{"compound": "bcc tantalum", "system": "single silicon impurity atom", "method": "ML-r2SCAN", "enthalpy of solution from the pure element [eV]": -0.68}
{"compound": "Y6Bi5Te", "space_group": "C2/m", "system": "(11-2) surface", "method": "ML-r2SCAN+rVV10", "E_vac − E_F [eV]": 3.64}
{"compound": "TiVC2", "space_group": "Amm2", "method": "ML-r2SCAN", "electron-phonon resistivity at 300 K [uOhm cm]": 36.2}
{"compound": "Ta3Hf on amorphous ZrO2", "method": "ML-r2SCAN", "remark": "a learned potential made the glass", "W_sep (unrelaxed) [J m-2]": 3.95}